Calculated results with some random noise added

Compound & System & Functional & Diffusion barrier (in all three dimensions) [eV] \\
\hline
AlAs & interstitial N atom [0], zinc-blende, unpaired electrons: 1 & approximate r2SCAN & 1.62 \\